These calculated values have been blurred a little, so none is exact

When vanadium (V, which isn't a vacancy) on Si's site next to a vacancy of C in 4H-SiC (P63mc) is calculated with approximate hybrid DFT (HSE06), the pair binding energy (positive = bound) for (vanadium_Si-V_C)^-1 formed from vanadium_Si^-1 + V_C^0 is 2.2 eV.